These calculated values have been blurred a little, so none is exact.

The approximate HSE06 + SOC prediction for the energy change on segregation from the bulk of P for Si in plane 1 (site 2, with 1 Ti and 4 Si as neighbours) at a contact of amorphous Ti0.50Si0.50 on Si, wide sample 9 is -0.89 eV.
Method: approximate r2SCAN+rVV10 with HSE06 band edges; property: conduction band offset of AgSbF₆ with respect to InSb; structure: Ia-3 AgSbF6(110) on F-43m InSb(110); value: 0.46 eV.
Question: For Al on Ga's site next to a vacancy of N in wurtzite GaN (P63mc), what is the minimum energy found with respect to the nearest pair for charge +3 and defect–defect distance 3.73 Å in approximate r²SCAN? Answer: -0.41 eV.
The approximate r²SCAN number for the E_mig along [0 1 0] of interstitial Na diffusion in InGaZnO₄ (IGZO) (P2/m, #10, ordered crystalline, +1 charge state) is 0.56 eV.
At the approximate HSE level, the (1-/3-) level relative to the valence band maximum for H at an interstitial site complexed with O at an interstitial site in 4H-silicon carbide (remark: at or just beyond a band edge in HSE06) is 3.05 eV.
With the approximate PBE0 functional, the (2-/3-) level relative to the valence band maximum for N on the O site complexed with Si on the Hf site in ferroelectric orthorhombic hafnium oxide (remark: some electrons of N_O–Si_Hf(-2) may be the host's own; some electrons of N_O–Si_Hf(-3) may be the host's own) works out to 6.2 eV.
With exchange and correlation described by approximate r²SCAN, the highest transition state energy for dopant hopping for V_S-mediated Se_S diffusion in MoS₂ (molybdenum disulfide) (P6₃/mmc, #194, bulk 2H, neutral) (remark: At the highest saddle the closed shell isn't the lowest electronic state; If the spin changes on the way, to 2 unpaired electrons, the barrier in r2SCAN could be as low as 2.49 eV; If the spin changes on the way, to 2 unpaired electrons, the barrier in HSE06 could be as low as 2.41 eV) is 2.65 eV.
With exchange and correlation described by approximate r²SCAN, the (2-/3-) level relative to the valence band maximum for Mg on the Ga site complexed with the Ga vacancy in zinc-blende gallium arsenide (F4̄3m, #216) (remark: Mg_Ga–v_Ga can rearrange into a lower defect) is about 1.1 eV.
System: MoSe2 on TeO2 (remark: this method failed a lab check: barrier for holes); functional: approximate r2SCAN+rVV10 with HSE06 band edges; valence band offset of TeO₂ with respect to MoSe₂: -1.35 eV.
For the work per unit area to separate the interface without relaxation for La3Hf on amorphous SiO2 (remark: a learned potential made the glass), the approximate r²SCAN value is about 2.24 J/m^2.
Approximate HSE | P in place of As at the interface of Al0.5Ga0.5As on GaAs(001) (1.56×10¹⁴ per cm²) | ΔE_seg (GaAs bulk → interface) | -0.09 eV
We report the approximate dielectric-dependent hybrid + SOC valence band offset of β-Al₀.₅Ga₁.₅O₃ with respect to β-Al₀.₇₅Ga₁.₂₅O₃ for the β-(Al₀.₂₅Ga₀.₇₅)₂O₃/β-(Al₀.₃₇₅Ga₀.₆₂₅)₂O₃ interface on β-Ga₂O₃(2̄01) (remark: this method failed a lab check: barrier for holes) as -0.03 eV.
Applied to O solute in Co at 750 K, approximate r²SCAN gives the most negative segregation energy as about -1.5 eV.
Using approximate dielectric-dependent hybrid + SOC, we find that the valence band offset of KTaO₃ with respect to NaSbO₃ for the potassium tantalate/sodium antimonate interface on Ba₀.₅Pb₀.₅Ti₀.₂₅Ge₀.₇₅O₃(001) is about 0.38 eV.
Within the approximate r2SCAN with HSE06 band edges approximation, the hole injection barrier for a film of diiridium phosphide on SiGe(001) (remark: this method failed its lab check) takes the value about 0.82 eV.
Q: What is the approximate HSE (0/1-) level's depth below the conduction band minimum for a substitutional Zn atom complexed with Li at an interstitial site in silicon-I? A: about 0.71 eV.
The value we adopt for the approximate r²SCAN highest transition state energy for dopant hopping of V_La-mediated Ga_La diffusion in La₂O₃ (lanthanum oxide) (P3̄m1, #164, hexagonal, -3 charge state) is about 0.51 eV.
